ML estimates for materials that may not exist (not simulated directly):

We ran ML-r2SCAN on the F₄LiRb(010) surface [C2/c, no. 15] and found that its ionization potential (IP) is 7.99 eV.

When Ba₂N₆Ta₂Th [I4/mmm, no. 139] is calculated with ML-DD-r2SCANH with spin-orbit coupling, the estimated band gap is 1.32 eV.

We ran ML-r2SCAN+rVV10 on a learned potential's paths on Ag vacancy diffusion in AgCu₇In₈S₁₆ [I4̄, no. 82] (ion charge: 1, path: the easiest) and found that its activation energy for migration is 1.25 eV.

We ran ML-r2SCAN+rVV10 on the La₂SeY(102) surface [P4/nmm, no. 129] and found that its electron work function is 3.03 eV.